ML-r2SCAN predicts that monoclinic KTh2(PO4)3 [Pm] (at 300 K) has an isotopically pure lattice thermal conductivity of 1.23 W/(m K). ML-r2SCAN predicts that triclinic Sc4NbIn2Si6Mo2N17 [P-1] has a mean lattice thermal conductivity with one isotope of each element at 300 K by the Boltzmann equation in r2SCAN of 16.0 W/(m K). ML-r2SCAN gives monoclinic K2AuAsS4 [P21/m] (at 300 K) an isotopically pure lattice thermal conductivity of 0.51 W/(m K). ML-r2SCAN predicts that monoclinic VO(TaO4) [C2] (temperature: 300) has a mean lattice thermal conductivity with one isotope of each element at 300 K by the Boltzmann equation in r2SCAN of 3.5 W/(m K). ML-r2SCAN gives monoclinic ZnAl2S4 [Cm] a mean lattice thermal conductivity with one isotope of each element at 300 K by the Boltzmann equation in r2SCAN of 10.0 W/(m K). ML-r2SCAN gives orthorhombic Er5(BO3)2F9 [Pmna] (at 300 K) an isotopically pure lattice thermal conductivity of 2.34 W/(m K). ML-r2SCAN+rVV10 gives Bi2STe2 [P4/nmm] a mean lattice thermal conductivity with one isotope of each element at 300 K by the Boltzmann equation in r2SCAN of 1.41 W/(m K). ML-r2SCAN+rVV10 predicts that triclinic CsInSi7Te12 [P1] (temperature: 300) has a mean lattice thermal conductivity with one isotope of each element at 300 K by the Boltzmann equation in r2SCAN of 0.240 W/(m K). ML-r2SCAN gives monoclinic BaGe3S4 [Pm] (at 300 K) an isotopically pure lattice thermal conductivity of 1.67 W/(m K). ML-r2SCAN predicts that Zn3TeO6 [Cm] (at 300 K) has an isotopically pure lattice thermal conductivity of 2.30 W/(m K). ML-r2SCAN gives orthorhombic Tm2GeS5 [Imm2] (temperature: 300) a mean lattice thermal conductivity with one isotope of each element at 300 K by the Boltzmann equation in r2SCAN of 3.8 W/(m K). ML-r2SCAN predicts that triclinic Sr2CoZrS5 [P1] (at 300 K) has an isotopically pure lattice thermal conductivity of 1.30 W/(m K).